Estimated by a model fitted to DFT

surrogate r2SCAN+rVV10 run on Pmmn Cu3Al(001) on P63/mmc Hf2S(0001) finished: work of separation per unit area = 3.65 J/m^2
surrogate r2SCAN+rVV10 run on Na(110) on Ta2Si(112) (CuAl2 structure) (remark: this method has passed no lab check, and failed one on pairs that react) finished: interface separation energy = 1.39 J/m^2
surrogate r2SCAN+rVV10 run on Fm-3m Au(100) on R-3m Pt3Te4(0001) finished: work of separation per unit area = 1.22 J/m^2
surrogate r2SCAN+rVV10 run on cobalt aluminide (110) on rutile-type magnesium fluoride (110) (remark: this method failed a lab check: a work of adhesion's change between two substrates) finished: interface separation energy = 0.62 J/m^2
surrogate r2SCAN+rVV10 run on lanthanum tantalate (100)/tungsten disulfide (0001) junction finished: work of separation per unit area = 0.46 J/m^2
surrogate r2SCAN+rVV10 run on Fd-3m YIr2(111) on C2/c SrAl4O7(100) (remark: this method failed a lab check: work of separation) finished: work of separation per unit area = 1.76 J/m^2
surrogate r2SCAN+rVV10 run on germanium(111)/CuBS₂(110) junction finished: work of separation per unit area = 0.84 J/m^2
surrogate r2SCAN+rVV10 run on P-3m1 Er2O2Se(0001) on P63/mmc ScAl3C3(0001) finished: work of separation per unit area = 1.53 J/m^2
surrogate r2SCAN+rVV10 run on Sr₂Ru₃O₁₀(101̄)/Sr₄As₂O(001) junction (remark: this method failed a lab check: work of separation) finished: work of separation per unit area = 1.74 J/m^2
surrogate r2SCAN+rVV10 run on Ni₂In₃(101̄0)/chromium tetraboride (100) junction finished: work of separation per unit area = 3.38 J/m^2
surrogate r2SCAN+rVV10 run on strontium hydride chloride (001)/AlGaAs₂(001) [zincblende (100)] junction finished: work of separation per unit area = 0.46 J/m^2
surrogate r2SCAN+rVV10 run on KLaO₂(0001)/hexagonal zinc sulfide (101̄0) junction finished: work of separation per unit area = 0.26 J/m^2
surrogate r2SCAN+rVV10 run on nickel(111) on rock salt-type magnesium oxide (001) (remark: this method failed a lab check: a work of adhesion's change between two substrates) finished: interface separation energy = 1.12 J/m^2
surrogate r2SCAN+rVV10 run on scandium monosilicide (010)/triiron aluminide (110) junction finished: work of separation per unit area = 2.9 J/m^2
surrogate r2SCAN+rVV10 run on P6/mmm MgB2(0001) on Im-3m Li(100) finished: work of separation per unit area = 3.86 J/m^2
surrogate r2SCAN+rVV10 run on F-43m TmNiSb(110) on Pna21 ZnCl2(010) finished: work of separation per unit area = 1.35 J/m^2